Predictions of a model fitted to DFT for possibly hypothetical materials:

InB3O6 (space group Ibam), neutral B vacancy, B-rich
functional: ML-r2SCAN meta-GGA
formation energy: 9.9 eV

Os2Mo12Nb2Ta2Hf (space group No. 12), neutral Hf vacancy defect (VHf), hafnium-rich environment
functional: ML-r2SCAN meta-GGA
formation energy: 4.0 eV